These calculated values have been blurred a little, so none is exact.

For a Te–H defect pair (Te_Sb–H_i) in GaSb (remark: the host may rearrange around Te_Sb–H_i(0)), approximate HSE gives the binding energy (positive means attraction) for neutral pair from neutral constituents as about 1.64 eV.
The migration barrier in the (0 0 1) plane for Li migration by the interstitial mechanism in BeO (P63mc, wurtzite, charge +1), according to approximate HSE, is about 1.02 eV.
If you need the ΔE_v (CdI2 relative to SnSe2) for SnSe2 on CdI2 (remark: this method failed a lab check: barrier for holes), approximate r2SCAN+rVV10 with HSE06 band edges gives -0.18 eV.
With exchange and correlation described by approximate r²SCAN, the segregation energy at the most favorable site for the Ir host with W solute at T = 600 K is about -0.44 eV.
In the approximate HSE06 + spin-orbit coupling description of the S-for-Si substitution in layer 1 of a-Ti0.50Si0.50/Si interface sample 13 (site 2, NN: 2 Ti + 3 Si), the electron barrier height shift is about -0.2 eV.
For vacancy-assisted diffusion of substitutional Re on Rh sites in Rh, the approximate r²SCAN binding energy between a solute atom and a vacancy (positive if favourable) is -0.05 eV.
The value we adopt for the approximate PBE0 binding energy (positive means attraction) for (Si_Hf–Sr_Hf)^0 from Si_Hf^0 + Sr_Hf^0 of Si on Hf's site next to Sr on Hf's site in HfO2 (Pca21) (remark: the host may rearrange around Si_Hf–Sr_Hf(0)) is 1.59 eV.
For a Cr(100)/RuSi(100) stack (remark: this method failed a lab check: a barrier's change between two metals on one substrate), the Schottky barrier Φ_n at the approximate r2SCAN+rVV10 with HSE06 band edges level of theory is 0.34 eV.
Result for Lu on Hf's site next to S on O's site in monoclinic HfO2 (P21/c) (remark: a level of Lu_Hf–S_O may be missing), approximate PBE0 level, binding energy (positive means attraction) for (Lu_Hf–S_O)^+3 from Lu_Hf^-1 + S_O^+4: 1.22 eV.
At the approximate r²SCAN level, the minimum energy found with respect to the nearest pair for charge +4 and defect–defect distance 3.99 Å for an oxygen divacancy (v_O–v_O) in m-HfO2 is -0.38 eV.
Approximate HSE | Si on the N site (Si_N) in β-Si3N4 | double donor level (+1/+2) below E_c | 6.37 eV
With the approximate r2SCAN+rVV10 with HSE06 band edges functional, the ΔE_c (InOCl relative to MoSSe) for monolayer InOCl stacked on monolayer MoSSe works out to about -0.77 eV.
The table lists the approximate r²SCAN E_mig for 3D diffusion for migration of the Hf interstitial in Al5Y3O12 (Ia-3d, garnet, +4 charge state) (remark: r2SCAN's barrier changed by -0.31 eV from the smaller supercell to the larger, so it may not be converged in the cell's size; In r2SCAN a form with the displaced host atom further from the guest, or the host further rearranged, lies up to 0.2 eV below the lowest compact form) as about 2.2 eV.
For the E_mig for 3D diffusion for migration of the K interstitial in C (Fd-3m, diamond-cubic, +1 charge state), the approximate r²SCAN value is about 3.08 eV.
